Surrogate-model predictions

| compound | system | theory | binding energy of the complex formed via La_Ga(0) + H_i(+1) → La_Ga–H_i(+1) [eV] |
|---|---|---|---|
| α-GaN | La on Ga's site next to interstitial H | ML-estimated HSE06 | 0.66 |